compound, symmetry, case, method, remark, result
Rh₂Ge/Si(111) Schottky contact, -, -, ML-r2SCAN with HSE06 band edges, this method failed a lab check, electron barrier 0.64 eV
(001) tetragonal Sr₂OTe surface, "P4/nmm, tetragonal", -, ML-r2SCAN meta-GGA, -, ionization energy 4.40 eV
monoclinic ScWN₃, "P2₁/m, monoclinic", Mg atom occupying a Sc lattice site, ML-HSE06 hybrid DFT, further charges may be stable, transition level above valence band (0/-1) 0.28 eV
"TiCu₂Al/Si(111) Schottky contact, with Ga segregated at the interface", -, -, ML-r2SCAN with HSE06 band edges, this method failed a lab check, electron barrier 0.43 eV
cubic WZr₂O₇, "Pa3̄, cubic", -, ML-HSE06 hybrid DFT, -, predicted band gap 4.28 eV
monoclinic CaZn₄Cr₃AgAs₃O₁₆, "C2/m, monoclinic", -, ML-r2SCAN+rVV10, -, predicted band gap 1.30 eV
Gd/diamond(110) Schottky contact, -, -, ML-r2SCAN meta-GGA, -, interface energy 2.57 J/m²
PbBr₂(100) [Pnma]/Be₂PN₃(100) [Cmc2₁] interface, -, -, ML-r2SCAN+rVV10 with HSE06 band edges, -, valence offset (film less substrate) -0.37 eV
trigonal CeNb₂N₃, "P3̄m1, trigonal", -, ML-DFT (PBEsol), -, predicted band gap 0.00 eV
(1̄11) triclinic BeHPO₄·H₂O surface, "P1, triclinic", -, ML-r2SCAN+rVV10, -, ionization energy 7.65 eV
monoclinic NaSrBiF₆, "P2₁/c, monoclinic", -, ML-r2SCAN+U, -, hole mass 5.0 m_e
trigonal Mg₃Te₂I₂, "P3̄m1, trigonal", -, ML-r2SCAN+rVV10, -, hole mass 0.98 m_e